SrVO3 on 3C-SiC(001) by ML-DFT (r2SCAN) -> interfacial energy σ -1.21 J/m²
NaH(100) (Fm3̄m) with a SiO₂(110) (I4̄2d) overlayer by ML-r²SCAN+rVV10 with HSE06 band edges -> valence band offset ΔEv (positive if lower in NaH) -3.37 eV
HgNa₂P₂S₉V (Pm), S antisite on the Hg site by ML-hybrid DFT (HSE06) (remark: further charges may be stable) -> E(+/0) - E_VBM 0.50 eV
AgCsS₃Zr (P2₁/m) by ML-r²SCAN+rVV10 -> mh 1.09 m0